Task: estimate the ML-r2SCAN+rVV10 with HSE06 band edges result for a V_Sb center in Ca6Bi2SbP in P21/c, monoclinic (remark: further charges may be stable).
Answer: (+/0) level relative to the valence band maximum 1.29 eV

Q: What does ML-DFT-r2SCAN give for Mg6GaSn5 in R3m?
A: The formation energy per atom is -0.05 eV atom⁻¹.

Q: What does ML-DFT-HSE06 give for Ba2HfF8 in Pnma, orthorhombic?
A: The predicted VBM–CBM gap is 9.31 eV.

Q: What does ML-DD-RSH-CAM give for a H_i center in Sr3YCoO6 in R-3c, rhombohedral (remark: further charges may be stable)?
A: The (+/0) level relative to the valence band maximum is 2.89 eV.

Q: What does ML-r2SCAN with hybrid band edges give for amorphous Ge0.8Mg0.2O1.8 on 4H-SiC (remark: a learned potential made the glass; this method failed a lab check)?
A: The Ec(insulator) - Ec(semiconductor) is -0.01 eV.

Q: What does ML-r2SCAN+rVV10 with HSE06 band edges give for Ti(0001) on Si3N4(0001) (α-silicon nitride structure)?
A: The barrier height ΦBn is 3.42 eV.

Q: What does ML-DFT-r2SCAN give for a dilute As solute in Zr in P6/mmm?
A: The solution energy relative to the elemental solute is -1.54 eV.

Task: estimate the ML-DFT-r2SCAN result for B on C's site in SiC in P63mc (remark: further charges may be stable).
Answer: (0/−) level relative to the valence band maximum 0.82 eV

Q: What does ML-r2SCAN+rVV10 with HSE06 band edges give for orthorhombic PtGe(001) on rhombohedral Sb2TeSe2(0001) (remark: this method failed a lab check)?
A: The barrier height ΦBn is -0.21 eV.

Task: estimate the ML-DFT-r2SCAN result for NaBa2WO4N in P4mm, tetragonal.
Answer: optical dielectric constant 4.03

Q: What does ML-DFT-r2SCAN give for a film of TlSi on amorphous Al2O3 (remark: a learned potential made the glass)?
A: The unrelaxed work of adhesion is 0.51 J/m².

Task: estimate the ML-r2SCAN+rVV10 result for the RbAuSe2 (100) surface in P4/mbm, tetragonal.
Answer: ionisation energy 5.42 eV

Q: What does ML-DFT-r2SCAN give for ZnGaO(BO3) in Pnma?
A: The average electron effective mass is 0.38 mₑ.

Q: What does an ML model of the study of a defect (r2SCAN, against HSE06's band edges) give for interstitial H in Sc2WO6 in P42/mnm (remark: further charges may be stable)?
A: The mid-gap defect formation energy in the most favourable chemical-potential limit is -0.12 eV.

Task: estimate the ML-r2SCAN+rVV10 with HSE06 band edges result for 1L phosphorene in contact with Pt(110) (remark: this method failed a lab check).
Answer: barrier height ΦBn 0.42 eV

Task: estimate the ML-r2SCAN+rVV10 result for amorphous (La2O3)0.321(HfO2)0.433(Nb2O5)0.172(TiO2)0.075 (remark: a learned potential made the glass).
Answer: Young's modulus of elasticity 95 GPa